{"formula": "ZnMnTi2O6", "sg": "R3, no. 146", "xc": "ML-r2SCAN+U", "bulk modulus B_0 [GPa]": 180}
{"formula": "Sr4Cd16Ir3Pd", "sg": "Pmma", "xc": "ML-r2SCAN", "bulk modulus B_0 [GPa]": 60}